# Learned estimates of DFT results for real and hypothetical materials (not calculations)

We ran ML-r2SCAN+rVV10 on SrZnGa2S5 (P21) (at 300 K) and found that its lattice thermal conductivity κ$_{pure}$ of isotopically pure material is 1.69 W m⁻¹ K⁻¹.